- trigonal Zn2Pt(NH3)2(CN)6 (P-3m1): ML-r²SCAN+rVV10 energy separation between the two lowest conduction bands 0.05 eV
- tetragonal TaCuLi2S4 (P-42m): ML-DFT (r2SCAN) energy separation between the two lowest conduction bands 0.21 eV
- LaGaSe3 (Cc): ML-r²SCAN+rVV10 energy separation between the two lowest conduction bands 0.24 eV
- Sc2O2S (I4/mmm): ML-DFT (r2SCAN) energy separation between the two lowest conduction bands 0.97 eV